- Al<sub>4</sub>H<sub>20</sub>K<sub>2</sub>N<sub>4</sub>Y in I4<sub>1</sub>/a, No. 88: ML-r2SCAN net spin moment 0.000 μ_B/atom
- Cu<sub>5</sub>HfNi<sub>2</sub> in I4/mmm, No. 139: ML-r2SCAN (remark: probably metallic, and in good metals electrons carry most of the heat) glass limit of κ<sub>lat</sub> 1.03 W/m-K
- Ag<sub>4</sub>ScY<sub>3</sub> in P4/mmm, No. 123: ML-r2SCAN second-order elastic constant C<sub>13</sub> 60 GPa
- Al<sub>0.5</sub>Ga<sub>0.5</sub>As<sub>0.875</sub>Sb<sub>0.125</sub>/Al<sub>0.4375</sub>Ga<sub>0.5625</sub>As<sub>0.3125</sub>Sb<sub>0.6875</sub> interface on a (110) GaSb substrate: ML-HSE06 with spin–orbit coupling predicted band gap E<sub>g</sub> of the first layer 0.486 eV
- La2Ti2Th15 in R-3m: ML-r2SCAN root mean square (RMS) electron velocity on the Fermi surface 2.80 ×10⁵ m/s
- Na2Cu3(SeO3)4 in P-1, (001) surface: ML-r2SCAN filled surface-state level above E<sub>v</sub> 0.149 eV
- B<sub>3</sub>LaO<sub>7</sub>Sr in Cmme, No. 67: ML-HSE06 normal-incidence reflectance below the band gap 0.084
- Mg<sub>3</sub>Ti<sub>4</sub> in Fm-3m, No. 225: ML-r2SCAN net spin moment 0.001 μ_B/atom
- CoF<sub>2</sub>IrO<sub>8</sub> in Immm, No. 71: ML-r²SCAN+U highest plasma frequency ω<sub>p</sub> in any direction 1.68 eV
- AuMoZr<sub>6</sub> in I4/mmm, No. 139: ML-r2SCAN reflectance (λ = 550 nm) 59.4 %
- AgP<sub>4</sub>Sb<sub>2</sub>Se<sub>14</sub> in P-1, No. 2, T = 300 K: ML-r2SCAN phonon frequency below which 90% of the heat is carried 75 cm^-1
- cubic Mo<sub>3</sub>Ge(110) with a trigonal MgCl<sub>2</sub>(0001) overlayer: ML-r²SCAN+rVV10 minimum interfacial distance 2.79 Å
- SrVO<sub>3</sub> contact to diamond(100): ML-r²SCAN with HSE06 band edges (remark: this method failed a lab check) barrier height Φ<sub>Bp</sub> 1.33 eV
- O<sub>11</sub>RbSb<sub>3</sub>V<sub>2</sub> in C2/c, No. 15: ML-r²SCAN+U second-order elastic constant C<sub>33</sub> 156 GPa
- CHfSeTi in P6<sub>3</sub>mc, No. 186: ML-r2SCAN second-order elastic constant C<sub>33</sub> 330 GPa
- CdI<sub>2</sub> in C2/m, No. 12: ML-r²SCAN+U+rVV10 and HSE06 highest polar longitudinal optical phonon frequency 154 cm^-1
- Ag<sub>4</sub>CuFe in Cmmm, No. 65: ML-r2SCAN ρλ product along the best axis 9.9 ×10⁻¹⁶ Ω m²
- C15H10I2Cl2O2 in P-1: ML-r²SCAN with spin–orbit coupling spin splitting of the conduction band 0.0 meV
- MgSc7Co24 in Pm-3m: ML-r2SCAN net spin moment 1.062 μ_B/atom
- Se<sub>4</sub>SiSn<sub>2</sub> in P2<sub>1</sub>2<sub>1</sub>2<sub>1</sub>, No. 19: ML-r²SCAN with spin–orbit coupling valence-band spin-splitting strength α<sub>v</sub> 0.1885 eV Å
- CsLi<sub>2</sub>O<sub>3</sub>Te<sub>2</sub> in P-1, No. 2: ML-r²SCAN with spin–orbit coupling spin-splitting coefficient α for conduction electrons 0.0000 eV Å
- Ag<sub>5</sub>S<sub>9</sub>Si<sub>2</sub>SmZn in P-1, No. 2: ML-r2SCAN electron DOS mass m<sub>de</sub> 0.27 m_e
- Fe<sub>3</sub>LiO<sub>12</sub>V<sub>3</sub> in P-4m2, No. 115, neutral iron monovacancy (v<sub>Fe</sub>), iron-rich environment: ML-r2SCAN defect formation energy without geometry optimisation 5.6 eV
- CaHfIr<sub>2</sub> in P4/mmm, No. 123: ML-r2SCAN second-order elastic constant C<sub>13</sub> 96 GPa
- NSYZr in Amm2, No. 38: ML-r2SCAN lowest volume plasmon energy E<sub>p</sub> 16.5 eV
- BaBiNO<sub>5</sub> in Cm, No. 8, carbon substitutional on nitrogen (CN): ML-r²SCAN, against HSE06's band edges depth of the deepest CTL from the closest band edge 1.27 eV
- Hg<sub>2</sub>Rh<sub>3</sub>Si<sub>5</sub> in Ibam, No. 72: ML-r²SCAN+rVV10 Young modulus 118 GPa
- tetragonal SnO<sub>2</sub>(101) with a cubic ZrIr<sub>3</sub>(110) overlayer: ML-r²SCAN+rVV10 minimum interfacial distance 1.98 Å
- BiCa<sub>2</sub>Sb in I4<sub>1</sub>/amd, No. 141: ML-r²SCAN+rVV10 α<sub>s</sub> (opaque sample) 46.4 %
- AlBi3Si6 in R-3m: ML-r2SCAN atomic volume 25.5 Å3/atom
- CuRh<sub>3</sub>Ti<sub>8</sub> in P4/mmm, No. 123: ML-r2SCAN Pugh ratio (K/G) 2.05
- Ga<sub>4</sub>Mg<sub>9</sub>TaZn<sub>20</sub> in P-1, No. 2: ML-r2SCAN ε<sub>1</sub> at 633 nm -22.8